Machine-learning estimates for materials that may not exist (not first-principles results):

With ML-r2SCAN+rVV10, we obtain for Immm Nb3B4(001) on P4/mmm Ca3BN3(100) (remark: this method failed a lab check) a work of separation per unit area of 1.90 J m⁻².
With ML-r2SCAN+D3, we obtain for amorphous Sb42S58 (remark: a learned potential made the glass) a formation energy per atom of -0.21 eV atom⁻¹.